Output of a DFT surrogate

ML-HSE06+SOC run on junction between germanium and In0.6875Al0.3125As0.6875P0.3125, pseudomorphic on InP(001) (remark: this method failed a lab check) finished: valence band discontinuity ΔEv (positive if higher in the first layer) = 0.90 eV
ML-HSE06+SOC run on junction between aluminum phosphide and GaAs0.5P0.5, pseudomorphic on GaAs(001) (remark: this method failed a lab check) finished: valence band discontinuity ΔEv (positive if higher in the first layer) = -0.77 eV